Crystal; Space group; Method; Result
VN; No. 2; ML-r2SCAN, quasi-harmonic to first order; r2SCAN-calculated average linear thermal expansivity at T = 300 K 6.1 10⁻⁶/K
Bi2SnO6; No. 33; ML-r2SCAN meta-GGA; orientation-averaged linear expansion coefficient α(300 K) 5.7 10⁻⁶/K
TaNbS3; No. 8; ML-r2SCAN meta-GGA; orientation-averaged linear expansion coefficient α(300 K) 6.9 10⁻⁶/K
Mo3Cr2N2; No. 194; ML-r2SCAN, quasi-harmonic to first order; r2SCAN-calculated average linear thermal expansivity at T = 300 K 6.3 10⁻⁶/K
PuZn; No. 63; ML-r2SCAN meta-GGA; orientation-averaged linear expansion coefficient α(300 K) 16.8 10⁻⁶/K
YVCr3Co; P213; ML-r2SCAN, quasi-harmonic to first order; r2SCAN-calculated average linear thermal expansivity at T = 300 K 10.8 10⁻⁶/K
GdY3O6; Ia-3; ML-r2SCAN meta-GGA; orientation-averaged linear expansion coefficient α(300 K) 6.7 10⁻⁶/K
Zn2Ga3NiMo12; No. 47; ML-r2SCAN, quasi-harmonic to first order; r2SCAN-calculated average linear thermal expansivity at T = 300 K 7.3 10⁻⁶/K
Na2BO6; P42/mnm; ML-r2SCAN, quasi-harmonic to first order; r2SCAN-calculated average linear thermal expansivity at T = 300 K 23.9 10⁻⁶/K
TiAl3; No. 139; ML-r2SCAN meta-GGA; orientation-averaged linear expansion coefficient α(300 K) 10.0 10⁻⁶/K
Fe4Ir2Pd; No. 166; ML-r2SCAN, quasi-harmonic to first order; r2SCAN-calculated average linear thermal expansivity at T = 300 K 9.8 10⁻⁶/K
Y2ZnB2; Cmmm; ML-r2SCAN meta-GGA; orientation-averaged linear expansion coefficient α(300 K) 10.7 10⁻⁶/K